# A fitted model's guesses for known or invented materials (not first-principles results)

[ML-r²SCAN+rVV10] monolayer PtTe2/Nb(100): work of adhesion W_adh for rigid separation = 3.3 J/m2
[ML-r²SCAN+rVV10] monolayer antimonene/IrO2(110): work of adhesion W_adh for rigid separation = 2.4 J/m2
[ML-r²SCAN+rVV10] monolayer PtS2/IrTe2: work of adhesion W_adh for rigid separation = 0.3 J/m2
[ML-r²SCAN+rVV10] monolayer GaS/Ti2CCl2: work of adhesion W_adh for rigid separation = 0.2 J/m2
[ML-r²SCAN+rVV10] monolayer Bi2Se3/Tl(0001): work of adhesion W_adh for rigid separation = 0.5 J/m2
[ML-r²SCAN+rVV10] monolayer WSSe (Se side down)/VN(100): work of adhesion W_adh for rigid separation = 0.5 J/m2
[ML-r²SCAN+rVV10] monolayer SnO/Pt(100): work of adhesion W_adh for rigid separation = 2.8 J/m2
[ML-r²SCAN+rVV10] monolayer ZrNCl/Sb(01-12): work of adhesion W_adh for rigid separation = 0.3 J/m2
[ML-r²SCAN+rVV10] monolayer HfSe2 on TiTe2: work of adhesion W_adh for rigid separation = 0.3 J/m2
[ML-r²SCAN+rVV10] monolayer MoTe2/IrTe2: work of adhesion W_adh for rigid separation = 0.4 J/m2
[ML-r²SCAN+rVV10] monolayer MoS2/ZrC(100): work of adhesion W_adh for rigid separation = 0.6 J/m2
[ML-r²SCAN+rVV10] monolayer HfSe2/Ti3C2Cl2: work of adhesion W_adh for rigid separation = 0.2 J/m2
[ML-r²SCAN+rVV10] monolayer SnSe/Pt(111): work of adhesion W_adh for rigid separation = 1.9 J/m2
[ML-r²SCAN+rVV10] monolayer HfSe2/Ni(111): work of adhesion W_adh for rigid separation = 1.1 J/m2
[ML-r²SCAN+rVV10] monolayer BiOBr on Hf(0001): work of adhesion W_adh for rigid separation = 1.0 J/m2
[ML-r²SCAN+rVV10] monolayer WSSe (Se side down) on In(101): work of adhesion W_adh for rigid separation = 0.4 J/m2